# A fitted model's guesses for known or invented materials (not simulated directly)

We ran ML-r2SCAN on NiCoSc2Te4 (Amm2) and found that its least unscreened plasma energy over polarisations is 0.83 eV.
We ran ML-r2SCAN on PtCuSe2 (Pmna) and found that its elastic constant (C11) is 118 GPa.
When Ni6GaIn16Y4 (P21/m) is calculated with ML-r2SCAN, the reflectance (450 nm) is 57.3 %.
When Ru4Bi3Gd3Sr2O17 (R-3) is calculated with ML-r2SCAN shifted to the HSE06 gap, the refractive index at 589 nm (along c) is 2.83.
When AuNi8Sc3 (R3m) is calculated with ML-r2SCAN, the magnetisation is 0.069 T.
We ran ML-r2SCAN on Bi2InRu (Cmcm) and found that its absorption of a small sphere in water (700 to 1350 nm) is 3.75 μm²/μm³.
We ran ML-r2SCAN shifted to the HSE06 gap on Ta6As4O21 (C2221) and found that its direct absorption at 589 nm is 0.0 per μm.
When PtLaSr2Ba (P4/mmm) is calculated with ML-r2SCAN, the Debye temperature is 159 K.